Ni9Au2O13 [P2/m], at 300 K by ML-r2SCAN → four phonon percent of heat carrying phonons scattering 4.87